Properties predicted by machine learning for materials that may not exist.

ML-r²SCAN+U run on Ba₄Sn₃MoO₁₂ (I4/mmm, no. 139) finished: hole mass = 7.5 m_0
ML-r²SCAN+rVV10 with HSE06 band edges run on SiO₂ (001) [P4₁2₁2]/trigonal MgI₂ (0001) finished: barrier height for holes going from the film to the substrate = -2.46 eV